Rough figures, taken from calculations and perturbed at random

| crystal | symmetry | system | method | binding energy (positive if they attract) (C_O(-2) + H_i(+1) → C_O–H_i(-1)) [eV] |
|---|---|---|---|---|
| monoclinic hafnium(IV) oxide | P21/c | H_i–C_O pair | approximate HSE06 hybrid DFT | 1.78 |